Throughout this document, values are a machine-learned model's estimates of what the named functional would produce, not calculations or measurements. Some random noise has been added.

For the S-on-Si substitution at the interface between Ir (fcc) and Si(110) (remark: an idealized interface), the interface segregation energy (referenced to the dopant inside the semiconductor, negative if the best interface site attracts it) at the surrogate r2SCAN level of theory is -1.78 eV.
For the best-site segregation energy (interface minus semiconductor interior) of the Ru interstitial at the SiGe(001) face beneath a layer of amorphous HfO1.22N0.52 (remark: an idealized interface; a learned potential made the glass), surrogate r2SCAN yields about -0.62 eV.
[surrogate r2SCAN] The dopant segregation energy (positive if the dopant prefers the semiconductor interior to every interface site) for P substituting for Si at an interface site in the Sr5Si3/SiGe(001) stack (remark: an idealized interface) is -1.8 eV.
If you need the segregation energy (final minus initial energy as the dopant leaves the semiconductor interior for the best interface site) for the B interstitial at the interface between Yb and Si(111) (remark: an idealized interface), surrogate r2SCAN gives -3.6 eV.
Surrogate r2SCAN predicts the segregation energy per atom (most stable interface position minus a position inside the semiconductor) for Mg occupying one Si site at the buried interface of Zr2Si (relaxed from COD 2310931)-covered Si(111) (remark: an idealized interface) to be -2.6 eV.
The surrogate r2SCAN segregation energy (dopant energy at the best interface site minus that inside the semiconductor) for Zn at an interstitial site at the Nb/Si(110) interface (remark: an idealized interface) is -2.01 eV.
